Machine-learning estimates, not calculations

When the cubic ScSe (100)/cubic Cu₃Au (111) interface is calculated with surrogate r2SCAN+rVV10, the W_sep is 1.62 J m-2.

We ran surrogate r2SCAN+rVV10 on the monoclinic YTaO₄ (010)/orthorhombic Ag₃PSe₄ (010) interface and found that its W_sep is 0.46 J m-2.

We ran surrogate r2SCAN+rVV10 on P-31m Ta2N(11-2-1) on I4/mmm Bi2O2Te(112) (remark: this method failed a lab check: work of separation) and found that its W_sep is 2.18 J m-2.

We ran surrogate r2SCAN+rVV10 on the cubic Ta₃Al₂C (100)/monoclinic ScTaO₄ (010) interface (remark: this method failed a lab check: work of separation) and found that its W_sep is 1.86 J m-2.

We ran surrogate r2SCAN+rVV10 on Fd-3m TiW(100) [bcc (100)] on I4/m Nb4N5(100) and found that its W_sep is 4.03 J m-2.

We ran surrogate r2SCAN+rVV10 on the hexagonal ScB₂ (0001)/cubic V₃Ge (111) interface and found that its W_sep is 5.64 J m-2.

We ran surrogate r2SCAN+rVV10 on the cubic Fe₄N (111)/tetragonal FePt (001) interface and found that its W_sep is 5.45 J m-2.

We ran surrogate r2SCAN+rVV10 on the orthorhombic SrSi₆N₈ (110)/trigonal MgCl₂ (0001) interface and found that its W_sep is 0.15 J m-2.